N₂Te₂O₉ [Cc], oxygen vacancy (VO) by ML-DD-RSH-CAM (remark: further charges may be stable) -> acceptor level (0/-) below Ec 1.58 eV
ScSbSe3 [R3m], Sn on Sb's site by ML-r2SCAN+rVV10 with HSE06 band edges (remark: further charges may be stable) -> acceptor level (0/-) below Ec 1.20 eV